Rough figures, taken from calculations and perturbed at random

approximate HSE06 predicts that interstitial hydrogen beside a missing boron atom in cubic BN has a transition level below conduction band (0/-1) of 4.17 eV.

approximate HSE06 gives Ti on Al's site next to Zr on Al's site in α-Al2O3 a ε(+1/0) measured down from the conduction band edge of 3.36 eV.

approximate HSE06 predicts that the V_Ge-F_i complex in zinc-blende SiGe in F-43m (an ordered alloy) (remark: v_Ge–F_i can rearrange into a lower defect; v_Ge(0) can rearrange into a lower defect; F_i can rearrange into a lower defect) has a reaction energy gain for v_Ge(0) + F_i(-1) → v_Ge–F_i(-1) of 3.28 eV.

approximate HSE06 predicts that a complex of Ca at an Al site and substitutional Zn on the Al sublattice in wurtzite AlN has a binding energy associated with Ca_Al(0) + Zn_Al(-1) → Ca_Al–Zn_Al(-1) of 0.49 eV.

approximate HSE06 predicts that the F interstitial as a nearest neighbour of the In monovacancy in bixbyite In2O3 (remark: v_In–F_i(0) can rearrange into a lower defect; the host may rearrange around v_In–F_i(0); v_In–F_i can rearrange into a lower defect; F_i can rearrange into a lower defect) has a stabilization energy of the pair in v_In(0) + F_i(0) → v_In–F_i(0) of 1.7 eV.

approximate HSE06 gives Sc on Hf's site next to a vacancy of O in HfZrO4 in Pc (an ordered alloy) a E(+1/0) − E_VBM of 4.1 eV.

approximate HSE06 gives N at an O site in zircon-type ZrSiO4 (remark: N_O(+5) can rearrange into a lower defect; N_O(+5) may not be converged; the host may rearrange around N_O(+4); the host may rearrange around N_O(+5)) a transition level for +5/+4 relative to the VBM of 0.53 eV.

approximate HSE06 predicts that a V_C vacancy beside a P atom occupying a C site in 4H-SiC in P63mc has a pair binding energy at total charge +3 of -0.25 eV.